PuZnCd2MoO9 [R3], at 300 K by ML-DFT-r2SCAN → median group velocity v_g of the heat carriers 2.21 km/s
As2CuGa2H2O10 [P-1], temperature: 300 K by ML-r2SCAN+U → median group velocity v_g of the heat carriers 2.94 km/s
CaFeAlO4 [P4122], at 300 K by ML-r2SCAN+U → median group velocity v_g of the heat carriers 4.31 km/s
BaH2Ni3O10V2 [R-3m], temperature: 300 K by ML-r2SCAN+U → median group velocity v_g of the heat carriers 2.50 km/s